Properties predicted by machine learning for materials that may not exist (not first-principles results).

When CsNH2SO3 (Pnma) is calculated with ML-HSE06 with spin-orbit coupling where it matters, over all directions, the conduction-band effective mass is 0.5 m_e.